{"compound": "GdLuO3", "space_group": "Pnma, #62", "system": "at 300 K", "method": "ML-r²SCAN+U", "heat capacity weighted anharmonic linewidth percent of frequency": 5.7}
{"compound": "SrGa2SeS3", "space_group": "Fddd", "system": "at 300 K", "method": "ML-r²SCAN+rVV10", "heat capacity weighted anharmonic linewidth percent of frequency": 1.6}
{"compound": "KF2", "space_group": "Pbcn, #60", "system": "at 300 K", "method": "ML-r²SCAN+rVV10", "heat capacity weighted anharmonic linewidth percent of frequency": 6.3}
{"compound": "MgAl2Te4", "space_group": "I-4, #82", "system": "at 300 K", "method": "ML-r²SCAN+rVV10", "heat capacity weighted anharmonic linewidth percent of frequency": 0.7}
{"compound": "α-GaF3", "system": "at 300 K", "method": "ML-DFT (r2SCAN)", "heat capacity weighted anharmonic linewidth percent of frequency": 1.9}
{"compound": "Hf2IrAuBi2", "space_group": "I-42d", "system": "at 300 K", "method": "ML-DFT (r2SCAN)", "heat capacity weighted anharmonic linewidth percent of frequency": 0.7}
{"compound": "Ba3W2O9", "space_group": "R-3c, #167", "system": "at 300 K", "method": "ML-DFT (r2SCAN)", "heat capacity weighted anharmonic linewidth percent of frequency": 3.9}
{"compound": "Ac2CrVO6", "space_group": "R3, #146", "system": "at 300 K", "method": "ML-r²SCAN+U", "heat capacity weighted anharmonic linewidth percent of frequency": 2.2}
{"compound": "NiCoCr4O8", "space_group": "F-43m", "system": "at 300 K", "method": "ML-r²SCAN+U", "heat capacity weighted anharmonic linewidth percent of frequency": 0.5}
{"compound": "KZn2(BO3)Br2", "space_group": "Fdd2, #43", "system": "at 300 K", "method": "ML-DFT (r2SCAN)", "heat capacity weighted anharmonic linewidth percent of frequency": 6.0}
{"compound": "ScSbS4", "space_group": "Imm2, #44", "system": "at 300 K", "method": "ML-r²SCAN+rVV10", "heat capacity weighted anharmonic linewidth percent of frequency": 2.1}
{"compound": "ordered HgSe0.25S0.75", "space_group": "P3121, #152", "system": "at 300 K", "method": "ML-r²SCAN+rVV10", "heat capacity weighted anharmonic linewidth percent of frequency": 4.3}